1. GdNbO3 (space group C222_1, no. 20): ML-PBEsol+U total (electronic + ionic) dielectric constant 17
2. Cd2H2SeSF2 (space group Pmn2_1, no. 31): ML-r²SCAN+rVV10 and HSE06 total (electronic + ionic) dielectric constant 9
3. NaCaSb2F11 (space group C2/m, no. 12): ML-r²SCAN and r²SCAN+rVV10 total (electronic + ionic) dielectric constant 6.2
4. FeSi31SbAsRu (space group P321, no. 150): ML-r2SCAN meta-GGA total (electronic + ionic) dielectric constant 17
5. Ba2MoO5 (space group P1, no. 1): ML-HSE06 hybrid DFT total (electronic + ionic) dielectric constant 12
6. Ra9Ca2CdCo3O18 (space group P-1): ML-r²SCAN+U and PBEsol+U total (electronic + ionic) dielectric constant 21
7. MnGe2TeAs2Se10 (space group Cmc2_1, no. 36): ML-r²SCAN and r²SCAN+rVV10 total (electronic + ionic) dielectric constant 17
8. RbNa2Mg2Br7 (space group P-62m, no. 189): ML-r2SCAN meta-GGA total (electronic + ionic) dielectric constant 9
9. HfSc2Sn2As2O14 (space group P-42m, no. 111): ML-r²SCAN and r²SCAN+rVV10 total (electronic + ionic) dielectric constant 16
10. La2Si2O7 (space group P-1, no. 2): ML-HSE06 hybrid DFT total (electronic + ionic) dielectric constant 15
11. CdWTeO6 (space group P-42_1m, no. 113): ML-r²SCAN and r²SCAN+rVV10 total (electronic + ionic) dielectric constant 23
12. Er2Hf2NbAlO11 (space group Fd-3m, no. 227): ML-r2SCAN meta-GGA total (electronic + ionic) dielectric constant 41
13. Na2YSbMo2O10 (space group P-1, no. 2): ML-r2SCAN meta-GGA total (electronic + ionic) dielectric constant 11
14. CuInIBr3 (space group P1, no. 1): ML-r²SCAN and r²SCAN+rVV10 total (electronic + ionic) dielectric constant 6.0
15. Sr5Al2IN5 (space group Cm, no. 8): ML-r2SCAN meta-GGA total (electronic + ionic) dielectric constant 17
16. AlInTe6As6 (space group R3m, no. 160): ML-r2SCAN meta-GGA total (electronic + ionic) dielectric constant 30
17. HgZn15Si8O40 (space group P1, no. 1): ML-r2SCAN meta-GGA total (electronic + ionic) dielectric constant 6.5
18. SrCdSe2 (space group P3m1, no. 156): ML-r²SCAN+rVV10 total (electronic + ionic) dielectric constant 11
19. GdIn3O6 (space group Pcca, no. 54): ML-r²SCAN+U, with HSE06's ε∞ total (electronic + ionic) dielectric constant 15
20. RaSc2Si3O10 (space group P21/m): ML-r2SCAN meta-GGA total (electronic + ionic) dielectric constant 11
21. Ca5Ge2O9 (space group P321, no. 150): ML-r2SCAN meta-GGA total (electronic + ionic) dielectric constant 13
22. Fr2Ni3Se4 (space group Pm-3m, no. 221): ML-r²SCAN and r²SCAN+rVV10 total (electronic + ionic) dielectric constant 9
23. K2Pb2O3 (space group I2_13, no. 199): ML-r2SCAN meta-GGA total (electronic + ionic) dielectric constant 10
24. PuWTeO6 (space group P-31c): ML-r²SCAN+U and HSE06 total (electronic + ionic) dielectric constant 27
25. K2Rb4Cd3Si3O12 (space group P-1, no. 2): ML-r2SCAN meta-GGA total (electronic + ionic) dielectric constant 8
26. Y2Sc4Si6O21 (space group C2, no. 5): ML-r2SCAN meta-GGA total (electronic + ionic) dielectric constant 10
27. Mg4BeZn4Sn2O13 (space group P2_12_12, no. 18): ML-r2SCAN meta-GGA total (electronic + ionic) dielectric constant 10
28. Sr4ZrSn5O16 (space group Cm): ML-r2SCAN meta-GGA total (electronic + ionic) dielectric constant 12
29. Be3ScAsS3 (space group Pmn2_1, no. 31): ML-HSEsol total (electronic + ionic) dielectric constant 10
30. Ba3SeO6 (space group R-3, no. 148): ML-HSE06 hybrid DFT total (electronic + ionic) dielectric constant 16
31. KH2PO4 (space group Pm, no. 6): ML-r2SCAN meta-GGA total (electronic + ionic) dielectric constant 5.4
32. BeAl2Ge2As4 (space group Pc, no. 7): ML-r²SCAN and r²SCAN+rVV10 total (electronic + ionic) dielectric constant 12